Predictions of a model fitted to DFT:

When P-3m1 Ni2In3(01-11) on P41212 TeO2(110), fit 2 is calculated with ML-r²SCAN+rVV10 (remark: this method failed a lab check), the work of separation is 0.96 J/m².
When P-3m1 TiTe2(0001) on P21/c As2S3(010) is calculated with ML-r²SCAN+rVV10 with HSE06 band edges (remark: this method failed a lab check), the electron barrier is 1.47 eV.
When a-W15Sn7.1Si6.2O71.7 is calculated with ML-r²SCAN+rVV10 (remark: a learned potential made the glass), the Young's modulus is 48.1 GPa.
When monoclinic SnZn3Sr2 (space group C2/m) is calculated with ML-DFT-r2SCAN, the bulk modulus is 40.7 GPa.